ML estimates for possibly hypothetical materials (not simulated directly):

With ML-r2SCAN meta-GGA, we obtain for Pt2ScIn3 (Cmmm) a free-carrier plasma frequency of 4.77 eV.